Estimates, from a fitted model

Table. ML-estimated high-frequency relative permittivity.
SmBiP2O8, 3.63
TbInO2.7Hf0.3, 5.5
Co2GeS4, 10.6
NdBiS3, 10.7
RbAlS2, 3.54
Al2FeSe4, 6.0
AgH, 7.6
monoclinic AlClO4S (C2/m, #12), 2.58
LiC5BrO5, 2.99
cubic LiB(SnN)4 (P-43m, #215), 7.8
CuTeSe4, 12.5
orthorhombic KSrI3 (Cmcm, #63), 3.29
Ca4Ge3O10, 3.07
Sm2ZnO4, 3.99
Ge2O4P2S, 3.96
K7Se2Br15, 3.52
Lu3InP4, 10.9
Ho2FeS4, 6.2
Dy2Zr2O7, 4.23
NaAgZn2N2 (C2/c), 6.3
NaV4N7, 9.2
ScAl2CuF11, 1.93
Tl6CoS4, 9.4
Nb2Se3O14, 3.83
Ba2MgIr2S6, 6.9
Sb4AsF23, 2.04
CsZnF3, 2.22
Cu0.623Ge2.6P2.5Au0.267, 15.9
ZnMoS4, 6.1
Na2TlBr3, 3.32
PrSbO4, 3.96
RbGa2NiCl9, 2.76